Neural-network predictions for known or invented materials (not first-principles results):

| formula | method | remark | work of separation [J m⁻²] |
|---|---|---|---|
| W(110) on Pb-ended PbTiO3(100) (tetragonal perovskite structure) | ML-r2SCAN+rVV10 | this method failed a lab check | 1.28 |